According to ML-r²SCAN+rVV10, ordered Hf₁.₅Zr₁.₅O₅Se (Pc) (remark: without LO-TO splitting) has a highest optical phonon frequency at Γ of 778 cm⁻¹.

At the ML-r²SCAN and r²SCAN+rVV10 level, K2AgNbS4 (Fddd) shows a high-frequency relative permittivity of 4.20.

According to ML-r²SCAN, PdHgSn (F4̄3m) has a predicted VBM–CBM gap of 0.00 eV.

At the ML-r²SCAN with HSE06 band edges level, AuCu₃ deposited on SiGe(110) (remark: this method failed a lab check) shows a Φ_Bn of 0.73 eV.

According to ML-r²SCAN, YTiSi (P4/nmm) has a plasma energy ħω_p (r2SCAN) of 2.52 eV.

At the ML-r²SCAN+rVV10 level, a (102)-oriented Cd₂AuAlS₄ surface (I4̄2m) (from the bulk band edges) shows a valence band maximum below the vacuum level of 5.98 eV.

According to ML-r²SCAN, SrEuF₅ (P2₁/c) has a formation energy per atom of -3.92 eV/atom.

According to an ML model of a learned potential, melt-quenched amorphous Ge–As–Te–S (16 at.% Ge, 13 at.% As, 33 at.% Te and 38 at.% S) has a mass density of 4.01 g cm⁻³.